Surrogate-model predictions

α-quartz SiO2, complex of iron in place of one silicon atom and substitutional gallium on the silicon sublattice by ML-predicted HSE06 → defect-pair binding energy for Fe_Si(0) + Ga_Si(-1) → Fe_Si–Ga_Si(-1) 0.32 eV
monoclinic ZrO2, extra, interstitial C atom beside a W atom occupying a Zr site by ML-HSE06 → neutral complex dissociation energy 1.7 eV
wurtzite GaN, nearest-neighbor pair of In on the Ga site and Cu on the Ga site by estimated HSE06 → association energy for Cu_Ga(-2) + In_Ga(0) → Cu_Ga–In_Ga(-2) -0.01 eV
HfO2 [P21/c], Ni in interstitial configuration, q = +3, monoclinic by ML-r2SCAN → hopping barrier for long-range diffusion 3.52 eV